Estimates for ideal, clean interfaces

Formula, Functional, Remark, Ideal work of separation [J/m²]
P63/m Nb3Se4(11-20) on Cmcm KCuO2(010), ML-predicted r2SCAN+rVV10, this method failed a lab check: work of separation, 0.25
Fm3̄m TiN(100)/I4/mmm Gd₂BiO₂(001), ML-predicted r2SCAN+rVV10, -, 2.05
R3̄c NdAlO₃(0001)/P6₃/mmc InSe(0001), ML-predicted r2SCAN+rVV10, -, 0.36
I4₁/a CaMoO₄(112)/P2₁/c La₂SiO₅(100), ML-predicted r2SCAN+rVV10, -, 1.22
Fm-3m TiN(100) on C2/m NbAs2(20-1), ML-predicted r2SCAN+rVV10, -, 1.31
I4/mmm Y₂BiO₂(103)/P4₂/mnm Ti₂N(210), ML-predicted r2SCAN+rVV10, -, 2.24
Fm3̄m Au(111)/Im3̄m Cr(110), ML-predicted r2SCAN+rVV10, -, 3.56
I4̄3d Cu₁₅Si₄(100)/Fm3̄m BaTe(100), ML-predicted r2SCAN+rVV10, this method failed a lab check: work of separation, 1.04
P2₁/c LaVO₄(010)/Pnnm CaBr₂(100), ML-predicted r2SCAN+rVV10, -, 0.56
F4̄3m BeSe(110)/Imma Zn₂SnO₄(100) [spinel (110)], ML-predicted r2SCAN+rVV10, -, 1.7
P4/nmm HfSiS(001) on P4/nmm ThOS(001), ML-predicted r2SCAN+rVV10, this method failed a lab check: work of separation, 0.34
Ca(001) on HfO2(110) (polar orthorhombic hafnia structure), ML-predicted r2SCAN+rVV10, this method failed a lab check: a work of adhesion's change between two substrates, 1.55
C2/m TaSb2(20-1) on Pnma ScAlO3(100), ML-predicted r2SCAN+rVV10, this method failed a lab check: work of separation, 0.73
Pm3̄m TmIn₃(100)/Pnna GeAsSe(001), ML-predicted r2SCAN+rVV10, this method failed a lab check: work of separation, 1.04
Pm-3m TbHg(110) on P213 FeSi(110), ML-predicted r2SCAN+rVV10, this method failed a lab check: work of separation, 2.86
Cmcm ZrGe₂(001)/R3̄c Ti₂O₃(112̄0), ML-predicted r2SCAN+rVV10, -, 1.43
Fd3̄m ZrW₂(100)/P4/nmm CaHCl(001), ML-predicted r2SCAN+rVV10, this method failed a lab check: work of separation, 0.71
Fm3̄m Rh(100)/P4₁2₁2 Ti₅Si₄(001), ML-predicted r2SCAN+rVV10, -, 5.37
Cmcm SrSn(010) on I4/mmm Pr2O2Te(101), ML-predicted r2SCAN+rVV10, this method failed a lab check: work of separation, 0.72
I4/mmm Pa(110)/Im3̄m Ta(100), ML-predicted r2SCAN+rVV10, -, 4.01
P63/m Nb3Se4(10-10) on Fm-3m BaSe(100), ML-predicted r2SCAN+rVV10, this method failed a lab check: work of separation, 0.81
F4̄3m BN(110)/I4̄2d AgGaTe₂(101), ML-predicted r2SCAN+rVV10, -, 0.43
I41md NbAs(001) on I-42d ZnGeP2(100), ML-predicted r2SCAN+rVV10, this method failed a lab check: work of separation, 3.29
C2/m TaAs₂(201̄)/I4/mcm Zr₂Si(101), ML-predicted r2SCAN+rVV10, -, 2.93